Estimated by a model fitted to DFT

When a film of NiSi<sub>2</sub>(111) on monoclinic BiVO<sub>4</sub>(11-1) is calculated with ML-r2SCAN+rVV10 (remark: this method failed a lab check: work of separation), the ideal work of separation is 1.13 J/m2.